{"formula": "Pm-3m NdHg(100) on Pnma Ca3AsN(100)", "xc": "ML-r²SCAN+rVV10 with HSE06 band edges", "remark": "this method failed a lab check; 4f levels left out", "n-SBH [eV]": 0.64}
{"formula": "YPO4 (110) (I41/amd) on ZnSe (100) (F-43m), fit 2", "xc": "ML-r²SCAN+rVV10", "remark": "this method failed a lab check", "work per unit area to separate the interface into two free surfaces [J m⁻²]": 0.48}